Estimated by a model fitted to DFT

formula & system & functional & result \\
\hline
zinc-blende CdTe & N in interstitial configuration, q = 0 & ML-predicted HSE06 & diffusion barrier 0.89 eV \\
SiGe, ordered as zinc blende (the real alloy is random) & S(i) [-2] & surrogate HSE06 & migration energy 1.33 eV \\